Rough figures, taken from calculations and perturbed at random

alpha-Al2O3 in R-3c, nearest-neighbour pair of N substituting for O and Si at a site normally held by Al
functional: approximate HSE06
energy lowering upon pairing, N_O(-1) + Si_Al(+1) → N_O–Si_Al(0): 1.25 eV

A-type La2O3, complex of N at an O site and a H_i interstitial
functional: approximate HSE06
remark: the host may rearrange around N_O–H_i(+2); the host may rearrange around N_O(+1)
defect-pair binding energy for N_O(+1) + H_i(+1) → N_O–H_i(+2): 0.79 eV

wurtzite GaN, Al at a Ga site next to B at a Ga site
functional: approximate HSE06
neutral complex dissociation energy: 0.14 eV

monoclinic HfO2 in P21/c, one Mg atom in place of a host Hf atom and Ti occupying one Hf site on neighbouring sites
functional: approximate HSE06
neutral-state association energy: 1.07 eV

orthorhombic Si2N2O, complex of a C_N substitution and a N_O substitution
functional: approximate HSE06
pair binding energy at total charge -2: -0.6 eV

bixbyite In2O3 in Ia-3, Al on In's site next to Mg on In's site
functional: approximate HSE06
remark: the host may rearrange around Al_In–Mg_In(+2); the host may rearrange around Mg_In(+1)
stabilization energy of the pair in Al_In(+1) + Mg_In(+1) → Al_In–Mg_In(+2): 0.36 eV

4H-SiC, As on Si's site next to Cl on C's site
functional: approximate HSE06
remark: As_Si–Cl_C(+4) may not be converged
binding energy at E_F = the valence band's top: -1.96 eV

litharge-type SnO, K_Sn-K_Sn complex
functional: approximate HSE06
binding energy (attraction positive) for K_Sn(-1) + K_Sn(-1) → K_Sn–K_Sn(-2): -0.24 eV

diamond cubic Si in Fd-3m, Se on Si's site next to Zn on Si's site
functional: approximate HSE06
neutral-state association energy: 3.42 eV

SiGe, ordered as zinc blende (the real alloy is random), one C atom in place of a host Si atom directly beside substitutional Sn on the Ge site
functional: approximate HSE06
remark: C_Si–Sn_Ge(0) can rearrange into a lower defect; C_Si(0) can rearrange into a lower defect; Sn_Ge(0) can rearrange into a lower defect
binding energy for E_F pinned at mid-gap: 0.28 eV

crystalline InGaZnO4, with Ga and Zn ordered in rows, nearest-neighbour configuration of Sn on the Ga sublattice and Sn substituting for Ga
functional: approximate HSE06
binding energy for E_F pinned at the valence band's top: -0.34 eV

quartz (SiO2) in P3221, C atom occupying an O site next to C substituting for Si
functional: approximate HSE06
binding energy for C_O(+2) + C_Si(0) → C_O–C_Si(+2): 4.03 eV

wurtzite ZnO in P63mc, In_Zn-Li_Zn complex
functional: approximate HSE06
remark: Li_Zn probably holds its hole too weakly here
fixed-charge binding energy (q = 0): 0.62 eV

wurtzite AlN, nearest-neighbor pair of Si substituting for Al and Sc replacing an Al atom
functional: approximate HSE06
binding energy (positive if they attract) (Sc_Al(0) + Si_Al(-1) → Sc_Al–Si_Al(-1)): 0.89 eV

zinc-blende ZnSe, one Cl atom in place of a host Se atom immediately neighbouring substitutional Cl on the Se site
functional: approximate HSE06
energy released by the reaction Cl_Se(+1) + Cl_Se(+1) → Cl_Se–Cl_Se(+2): -0.21 eV

c-BN, vacancy on the B sublattice with O substituting for N as its nearest neighbour
functional: approximate HSE06
binding energy (positive if they attract) (Fermi level at the valence band's top): 1.25 eV

beta-Ga2O3 in C2/m, hydrogen atom at an interstitial site beside calcium at a gallium site
functional: approximate HSE06
equilibrium binding energy at the conduction band's bottom: 0.75 eV

zinc-blende InP in F-43m, Zn on In's site next to Zn on In's site
functional: approximate HSE06
remark: the host may rearrange around Zn_In–Zn_In(0)
neutral-state association energy: 0.39 eV

monoclinic ZrO2, Sr on Zr's site next to Sr on Zr's site
functional: approximate HSE06
remark: the host may rearrange around Sr_Zr–Sr_Zr(0); the host may rearrange around Sr_Zr(0)
pair binding energy (Sr_Zr(0) + Sr_Zr(0) → Sr_Zr–Sr_Zr(0)): 1.18 eV

cubic diamond (C), Be_C-Mg_C pair
functional: approximate HSE06
complex binding energy for total charge 0: 6.47 eV

rhombohedral LaAlO3, Mg_Al-V_Al complex
functional: approximate HSE06
remark: the host may rearrange around Mg_Al–v_Al(0); the host may rearrange around v_Al(+1)
fixed-charge binding energy for Mg_Al(-1) + v_Al(+1) → Mg_Al–v_Al(0): 1.07 eV

bulk 2H-WS2, complex of molybdenum in place of one tungsten atom and nitrogen in place of one sulfur atom
functional: approximate HSE06
binding energy of the pair in charge state 0: 0.02 eV

zinc-blende GaAs, B_Ga-Sn_Ga pair
functional: approximate HSE06
binding energy (positive if they attract) (B_Ga(0) + Sn_Ga(+1) → B_Ga–Sn_Ga(+1)): 0.26 eV

bulk 2H-WSe2, Re on the W sublattice and P on the Se sublattice side by side
functional: approximate HSE06
remark: the donor level of Re_W is probably too deep
binding energy (positive if they attract) (between neutral defects): 2.03 eV

CuAu-I ordered InGaAs2, Te_As-V_Ga pair, an ordered alloy
functional: approximate HSE06
remark: v_Ga can rearrange into a lower defect
binding energy evaluated at mid-gap: 0.94 eV

cuprite (Cu2O), complex of N in place of one O atom and the Cu vacancy
functional: approximate HSE06
remark: the host may rearrange around v_Cu(0)
stabilization energy of the pair in N_O(0) + v_Cu(0) → N_O–v_Cu(0): -0.05 eV